Crystal  Symmetry  System  Method  Remark  Result
rhombohedral thallium(I) oxide (0001)/rhombohedral sodium bifluoride (01-12) interface  -  -  ML-r2SCAN+rVV10  this method failed a lab check  work per unit area to separate the interface into two free surfaces 0.19 J m⁻²
SrLaInS4  Pnma, orthorhombic  -  ML-r²SCAN  -  formation energy per atom -1.87 eV atom⁻¹
β-(AlxGa1−x)2O3 (x = 0.375)/β-(AlxGa1−x)2O3 (x = 0.625) heterostructure, (−201) orientation, at the in-plane lattice constant of β-Ga2O3  -  -  an ML model of a dielectric-dependent hybrid + SOC  this method failed a lab check  valence band discontinuity ΔEv (positive if higher in β-Al0.75Ga1.25O3) 0.16 eV
CsRb2CaCl5  Immm, orthorhombic  -  ML-HSE06  -  estimated bandgap 6.12 eV
YBiO3  P2_1/m, monoclinic  -  ML-r2SCAN and r2SCAN+rVV10  -  static relative permittivity 17.2
Ge1−xSnx (x = 0.09375)/Si1−xGex (x = 0.28125) heterostructure, (110) orientation, at the in-plane lattice constant of Si0.75Ge0.25  -  -  ML-HSE06 + SOC  this method failed a lab check  valence band discontinuity ΔEv (positive if higher in Ge0.90625Sn0.09375) 0.98 eV
Ba4CaScSnSb5  Cmc2_1, orthorhombic  C_Sb, optimal growth conditions for forming the defect  ML-r2SCAN+rVV10 with HSE06 band edges  further charges may be stable  E_form (EF at midgap) 3.48 eV
La2CdGe3 (011)  Pnma, orthorhombic  -  ML-r²SCAN  -  surface energy 0.87 J m⁻²